Estimates for ideal, clean interfaces

Fm-3m LaMg3(100) on Fd-3m YPt2(110) | ML-estimated r2SCAN+rVV10 | work of separation W_sep 3 J m-2
AuSn₄(001) [Ccce] on a W(100) [Im-3m] substrate | ML-estimated r2SCAN+rVV10 | work of separation W_sep 3.25 J m-2
Cmcm SrSn(010) on Cmcm TiSi2(001) | ML-estimated r2SCAN+rVV10 | work of separation W_sep 1.01 J m-2
Os(10-10) [P6₃/mmc] on an InGaN₂(010) [Pmc2₁] [wurtzite (10-10)] substrate | ML-estimated r2SCAN+rVV10 (remark: this method failed a lab check: work of separation) | work of separation W_sep 2.72 J m-2
Nb₃Sn(110) [Pm-3n] on a GaP(110) [F-43m] substrate | ML-estimated r2SCAN+rVV10 (remark: this method failed a lab check: work of separation) | work of separation W_sep 3.53 J m-2
Cu(100) [Fm-3m] on a Li₃Sb(111) [Fm-3m] substrate | ML-estimated r2SCAN+rVV10 (remark: this method failed a lab check: work of separation) | work of separation W_sep 1.31 J m-2
TiRu(110) [Pm-3m] on a KPrS₂(10-14) [R-3m] substrate | ML-estimated r2SCAN+rVV10 (remark: this method failed a lab check: work of separation) | work of separation W_sep 1.58 J m-2
CoSi(110) (FeSi structure)/Li(110) interface | ML-estimated r2SCAN+rVV10 (remark: this method has passed no lab check, and failed one on pairs that react) | work of separation W_sep 2.25 J m-2
SrS(100) [Fm-3m] on a FeF₂(001) [P4₂/mnm] substrate | ML-estimated r2SCAN+rVV10 | work of separation W_sep 0.97 J m-2
YbIn(111) [Pm-3m] on a Ti₂AlN(0001) [P6₃/mmc] substrate | ML-estimated r2SCAN+rVV10 | work of separation W_sep 3.1 J m-2
P4/nmm PaAs2(001) on Pbam Ru5Si3(100) | ML-estimated r2SCAN+rVV10 | work of separation W_sep 3.06 J m-2
Pnnm CrB4(001) on R-3m Ge4As2Te7(0001) | ML-estimated r2SCAN+rVV10 (remark: this method failed a lab check: work of separation) | work of separation W_sep 1.22 J m-2